Estimates, from a fitted model

Columns: ML-estimated a-axis lattice constant [Å]; ML-estimated formation enthalpy [eV/at.]; ML-estimated Debye temperature θ_D [kelvins]; ML-estimated thermal conductivity [W/(cm K)]; ML-estimated Vickers hardness [GPa]
Ca2SnSe0.45S2.55 (R-3m): 4.38, -1.72, 300, 0.0121, 2.29
Gd0.1Sc0.242Y0.9948La0.6632O3 (Ia-3): 11.8, -3.87, 450, 0.0334, 8.2
Cs0.9Na0.1MgF3 (Pm-3m): 5.21, -3.56, 370, 0.0225, 2.36
Al12Fe4Gd5Pt5Si6 (P4/mmm): 5.09, -0.77, 370, 0.098, 6.8
Lu2Ga3Cu (P63/mmc): 4.64, -0.60, 300, 0.211, 4.91
BaFCl0.5I0.5 (P4/nmm): 4.57, -3.43, 210, 0.0132, 1.23
GdSrSbO (P4/nmm): 4.43, -2.31, 240, 0.0212, 3.89
PrZnSn (P63/mmc): 4.51, -0.68, 280, 0.052, 2.55
CoV (Pm-3m): 3.09, -0.18, 410, 0.399, 4.96
B2Ir3Nd (P6/mmm): 5.46, -0.64, 400, 0.166, 14.7
PRb3 (P63/mmc): 6.09, -0.34, 140, 0.0080, 0.62
Co20EuV2 (Fd-3m): 10.1, -0.04, 420, 0.196, 5.1
Ba3P (Pm-3m): 6.17, -0.68, 110, 0.053, 0.90
Na7NbN4 (Pa-3): 7.4, -0.48, 430, 0.0294, 3.54
FeTiVS6 (P42/mnm): 4.10, -0.97, 340, 0.0331, 2.69
Pd0.31Pt0.69 (R-3m): 3.23, -0.01, 260, 0.60, 0.81